Surrogate-model predictions

{"formula": "fcc Cu(111)/L12 VIr₃(110)", "xc": "estimated r²SCAN+rVV10", "W_sep [J m⁻²]": 3.99}
{"formula": "P21/m Nb2Se3(10-1) on R-3c AlF3(10-14)", "xc": "estimated r²SCAN+rVV10", "remark": "this method failed a lab check: work of separation", "W_sep [J m⁻²]": 0.33}